Machine-learning estimates for materials that may not exist (not first-principles results)

At the ML-r2SCAN meta-GGA level, crystalline Sc on amorphous Al2O3 (remark: a learned potential made the glass) shows a work of separation with slabs frozen at the interface geometry of 4.7 J/m^2.
At the ML-r²SCAN+rVV10 level, AgZnGaTe3 (space group P-1) (remark: without LO-TO splitting) shows a highest phonon wavenumber at q = 0 (without LO–TO splitting) of 220 cm^-1.
According to ML-HSE06 hybrid DFT, RaV$_{2}$O$_{2}$F$_{8}$ (space group C2/m, No. 12) has an electronic dielectric constant of 2.4.
According to ML-r2SCAN meta-GGA, a (1 1 0)-oriented surface of CaAsO$_{3}$ (space group Cmcm, No. 63) has a surface energy σ of 0.4 J/m^2.
According to an ML model of a dielectric-dependent hybrid + spin-orbit coupling, RbNbO3/YAl0.75Sc0.25O3 on AgSbO3(001) (remark: this method failed a lab check) has a conduction-band offset (YAl$_{0.75}$Sc$_{0.25}$O$_{3}$ minus RbNbO$_{3}$) of 3.8 eV.
According to ML-r²SCAN+U+rVV10, NaNiTeO$_{6}$ (space group P312, No. 149) has a ΔH$_{f}$ of -1.2 eV/atom.
At the ML-r²SCAN+U and HSE06 level, Cd4Sb10Pb6O35 (space group P21) shows an electronic dielectric constant of 4.4.
According to ML-r2SCAN meta-GGA, a crystalline Ta$_{3}$NbC$_{4}$ gate electrode on a-Al$_{2}$O$_{3}$, with 2 interfacial O atoms per nm² (remark: a learned potential made the glass) has a work of separation with slabs frozen at the interface geometry of 2.9 J/m^2.
According to ML-r2SCAN meta-GGA, a (1 1 1)-oriented surface of Au$_{2}$Hf$_{2}$O$_{5}$ (space group P2/m, No. 10) has a surface energy σ of 0.8 J/m^2.
According to ML-r2SCAN meta-GGA, SbRh$_{4}$Al$_{3}$ (space group Pmmm, No. 47) has a bulk elastic modulus of 193 GPa.
According to ML-r2SCAN meta-GGA, a (10$\bar{1}$4)-oriented surface of ZnGeAs$_{2}$ (space group R3m, No. 160) has a workfunction of 4.9 eV.
According to an ML model of the study of a defect (r²SCAN, against HSE06's band edges), interstitial H in NiSi3O6 (space group P31m) (remark: further charges may be stable) has a defect formation energy (DFE) with E$_{F}$ at the center of the band gap, under defect-favoring growth conditions of 1.5 eV.